Estimates, from a fitted model

# ML-estimated volume per atom [Å³ per atom]; ML-estimated thermal conductivity [W/mK]; ML-estimated bulk modulus [GPa]; ML-estimated enthalpy of formation from the elements [eV/atom]; ML-estimated coefficient of thermal expansion [10⁻⁶/K]
Fe2CrClO4, 12.87 6.3 90 -1.81 8.5
MnLuGe2, 17.57 6.7 100 -0.57 14.4
In2HgCu2Se5, 24.9 1.55 54 -0.45 7.3
Bi1.63Sb0.37Se3, 28.0 0.62 39 -0.28 16.0
BaSi2Pb0.9Cd0.1O6, 15.03 1.47 68 -2.84 11.0
SnH7C2I3Nb2, 17.68 1.67 19 -0.33 21.0
NaH6C2F2NO4, 9.41 1.37 20 -1.15 28.2
C8H36B6NaO2, 8.58 2.37 11 -0.34 33.1
Cd4V3NaO12, 13.23 2.07 100 -2.03 10.0
Y2CoGe2, 19.77 2.59 100 -0.82 12.3
H2O9PrSi7, 14.92 4.11 50 -2.43 9.7
PH6BiAl2S2O2, 15.77 1.47 20 -0.87 15.1
Lu2Se5O13, 14.64 1.70 37 -1.71 17.8
VMnS3, 17.19 2.48 62 -1.00 14.6
HgAg4F6 [P4/mnc, no. 128], 15.16 0.69 59 -1.21 21.9
Au2Zn9O12, 11.61 3.77 140 -1.37 9.5
BiSc2Cs3Br12, 36.5 0.348 13 -1.76 29.8
Nb2BaKO6F, 15.21 1.61 73 -3.08 13.3
Cs6Ge5H6Se10, 29.0 0.72 14 -0.62 26.8
Eu2MnSr2S6O, 22.2 1.19 63 -2.11 12.9
BiCa2PO6, 13.91 1.74 76 -2.72 11.7
Ag6TiP2O10, 13.39 0.68 80 -1.56 11.5
Cr3Dy7IO13, 14.26 2.34 140 -3.34 9.2
KCuHC3O3, 13.78 1.87 21 -0.84 26.1